Estimates, from a fitted model

# ML-estimated low-frequency dielectric constant
SmZrTaO<sub>6</sub> is 30.1
LaCaInO4 is 21.0
SrSn<sub>0.29</sub>Ti<sub>0.71</sub>O<sub>3</sub> is 90
TiNbAlO<sub>6</sub> is 25.6
Li<sub>0.99</sub>Mn<sub>0.01</sub>F is 8.0
Mg<sub>0.53</sub>Zn<sub>0.47</sub>O is 8.8
tetragonal Pb<sub>0.96</sub>Ge<sub>0.04</sub>O<sub>2</sub> (P4<sub>2</sub>/mnm, no. 136) is 19.2
FeN<sub>2</sub> is 18.8